# Machine-learning estimates for materials that may not exist (not simulated directly)

With an ML model of a dielectric-dependent hybrid+SOC, we obtain for the La₀.₅Y₀.₅Sc₀.₂₅In₀.₇₅O₃–SrZr₀.₂₅Ti₀.₇₅O₃ heterointerface on a (001) Ba₀.₅Pb₀.₅TiO₃ substrate (remark: this method failed a lab check) a valence-band edge of La₀.₅Y₀.₅Sc₀.₂₅In₀.₇₅O₃ above that of SrZr₀.₂₅Ti₀.₇₅O₃ of 0.07 eV.
With an ML model of a dielectric-dependent hybrid+SOC, we obtain for the SrZr₀.₂₅Ge₀.₇₅O₃–Sr₀.₅Pb₀.₅TiO₃ heterointerface on a (001) NdGaO₃ substrate (remark: this method failed a lab check) a valence-band edge of SrZr₀.₂₅Ge₀.₇₅O₃ above that of Sr₀.₅Pb₀.₅TiO₃ of -1.35 eV.
With an ML model of a dielectric-dependent hybrid+SOC, we obtain for La0.5Bi0.5ScO3/BaZrO3 on SrTiO3(001) (remark: this method failed a lab check) a valence-band edge of La₀.₅Bi₀.₅ScO₃ above that of BaZrO₃ of 1.30 eV.
With an ML model of a dielectric-dependent hybrid+SOC, we obtain for the PbHfO₃–PbZrO₃ heterointerface on a (001) YInO₃ substrate (remark: this method failed a lab check) a valence-band edge of PbHfO₃ above that of PbZrO₃ of -0.01 eV.
With an ML model of a dielectric-dependent hybrid+SOC, we obtain for NaTaO3/SrGeO3 on SrTiO3(001) (remark: this method failed a lab check) a valence-band edge of NaTaO₃ above that of SrGeO₃ of -0.50 eV.
Calculations on the YGa₀.₇₅Sc₀.₂₅O₃–LaAl₀.₇₅Ga₀.₂₅O₃ heterointerface on a (001) YGa₀.₇₅Sc₀.₂₅O₃ substrate with an ML model of a dielectric-dependent hybrid+SOC (remark: this method failed a lab check) yield a valence-band edge of YGa₀.₇₅Sc₀.₂₅O₃ above that of LaAl₀.₇₅Ga₀.₂₅O₃ of -0.16 eV.
Calculations on the KNbO₃–Sr₀.₅Pb₀.₅HfO₃ heterointerface on a (001) SrTiO₃ substrate with an ML model of a dielectric-dependent hybrid+SOC (remark: this method failed a lab check) yield a valence-band edge of KNbO₃ above that of Sr₀.₅Pb₀.₅HfO₃ of -1.01 eV.
With an ML model of a dielectric-dependent hybrid+SOC, we obtain for the CaSnO₃–BaSnO₃ heterointerface on a (001) KNbO₃ substrate (remark: this method failed a lab check) a valence-band edge of CaSnO₃ above that of BaSnO₃ of -0.18 eV.
With an ML model of a dielectric-dependent hybrid+SOC, we obtain for the Ba₀.₅Pb₀.₅Hf₀.₇₅Ti₀.₂₅O₃–NaTaO₃ heterointerface on a (001) SrTiO₃ substrate (remark: this method failed a lab check) a valence-band edge of Ba₀.₅Pb₀.₅Hf₀.₇₅Ti₀.₂₅O₃ above that of NaTaO₃ of 1.05 eV.
Calculations on the BiLuO₃–KNbO₃ heterointerface on a (001) BiAl₀.₇₅Sc₀.₂₅O₃ substrate with an ML model of a dielectric-dependent hybrid+SOC (remark: this method failed a lab check) yield a valence-band edge of BiLuO₃ above that of KNbO₃ of 1.33 eV.
Calculations on the Ba₀.₅Pb₀.₅SnO₃–BiGaO₃ heterointerface on a (001) PbSnO₃ substrate with an ML model of a dielectric-dependent hybrid+SOC (remark: this method failed a lab check) yield a valence-band edge of Ba₀.₅Pb₀.₅SnO₃ above that of BiGaO₃ of -0.79 eV.
Calculations on the β-Al₁.₅In₀.₅O₃–β-Al₁.₅Ga₀.₅O₃ heterointerface on a (010) β-Al₀.₅Ga₁.₅O₃ substrate with an ML model of a dielectric-dependent hybrid+SOC (remark: this method failed a lab check) yield a valence-band edge of β-Al₁.₅In₀.₅O₃ above that of β-Al₁.₅Ga₀.₅O₃ of -0.09 eV.
Calculations on the BaTiO₃–LaAl₀.₂₅Lu₀.₇₅O₃ heterointerface on a (001) LaSc₀.₂₅In₀.₇₅O₃ substrate with an ML model of a dielectric-dependent hybrid+SOC (remark: this method failed a lab check) yield a valence-band edge of BaTiO₃ above that of LaAl₀.₂₅Lu₀.₇₅O₃ of -0.01 eV.
With an ML model of a dielectric-dependent hybrid+SOC, we obtain for β-Al0.5In0.5GaO3/β-Al0.5Ga1.5O3 on β-Ga2O3(−201) (remark: this method failed a lab check) a valence-band edge of β-Al₀.₅In₀.₅GaO₃ above that of β-Al₀.₅Ga₁.₅O₃ of 0.42 eV.
Calculations on the Ba₀.₅Pb₀.₅HfO₃–LaScO₃ heterointerface on a (001) PbSn₀.₅Ti₀.₅O₃ substrate with an ML model of a dielectric-dependent hybrid+SOC (remark: this method failed a lab check) yield a valence-band edge of Ba₀.₅Pb₀.₅HfO₃ above that of LaScO₃ of 0.47 eV.
Calculations on Sr0.5Ca0.5TiO3/K0.5Ag0.5Nb0.5Sb0.5O3 on PbGeO3(001) with an ML model of a dielectric-dependent hybrid+SOC (remark: this method failed a lab check) yield a valence-band edge of Sr₀.₅Ca₀.₅TiO₃ above that of K₀.₅Ag₀.₅Nb₀.₅Sb₀.₅O₃ of 0.08 eV.